Crystal & Symmetry & System & Functional & Remark & Result \\
\hline
melt-quenched amorphous CoSiBP (atomic ratio Co:Si:B:P = 36:35:18:11) & - & - & ML-r2SCAN & a learned potential made the glass; the modulus is about 15% above a fully relaxed glass's & Young's modulus 166 GPa \\
(1 0 1) C6H5O4N3 surface & P-1 & from the bulk band edges & ML-r2SCAN+rVV10 & - & ionization energy 6.54 eV \\
monolayer TiS3 supported on NbSe2 & - & - & ML-r2SCAN+rVV10 & - & unrelaxed work of separation W_sep 0.29 J m⁻² \\
Na3Bi2SbTe6 & C2/m & - & ML-r2SCAN+rVV10 & - & bulk modulus 32.2 GPa \\